These calculated values have been blurred a little, so none is exact.

Approximate DFT-r2SCAN | the C_N–Mg_Si complex in beta-Si₃N₄ (P6₃/m) (remark: C_N–Mg_Si can rearrange into a lower defect) | pair binding energy ((C_N–Mg_Si)× from C_N• + Mg_Si′, positive if bound) | 1.45 eV
For the pair binding energy (neutral pair from neutral constituents, positive if bound) for the Ca_Ga–Ca_Ga complex in gallium nitride GaN, the approximate DFT-HSE06 value is -0.39 eV.
Result for Ta on Hf's site next to Y on Hf's site in HfZrO4 (Pc, an ordered alloy) (remark: some electrons of Ta_Hf–Y_Hf(-4) may be the host's own), approximate DFT-HSE06 level, (-/4-) charge transition level below the CBM: -0.15 eV.
Our approximate HSE06 with spin–orbit coupling estimate of the ΔEv (AlP₀.₉₃₇₅Sb₀.₀₆₂₅ relative to GaAs₀.₁₂₅P₀.₈₇₅) for the AlP₀.₉₃₇₅Sb₀.₀₆₂₅/GaAs₀.₁₂₅P₀.₈₇₅ interface (substrate: GaAs₀.₁₂₅P₀.₈₇₅(001)) is -0.22 eV.
Modelling In migration by the interstitial mechanism in Al2O3 (R-3c, corundum, charge +3) with approximate DFT-r2SCAN, one finds that the E_mig for 3D diffusion is 3.3 eV.
